Estimates, from a fitted model

# ML-estimated fundamental band gap [electron-volts]; ML-estimated melting point [K]; ML-estimated thermal conductivity [W/(m K)]; ML-estimated Debye temperature Θ_D [K]
Bi2Ge2S2Se3 = 0.80 913 0.69 200
Eu19P10Br18 = 1.30 1262 1.25 180
TbTiTaS6 = 0.69 1540 1.63 280
IrN3F13 = 2.90 247 1.17 170
Sr2.94Ca0.06B2O6 = 6.01 1642 2.18 340
Hg2NF = 2.13 762 1.45 140
Ba6In3S19Sb4Tl3 = 2.16 1073 0.57 200
Tl3Co2CuSe12 = 0.86 844 0.97 180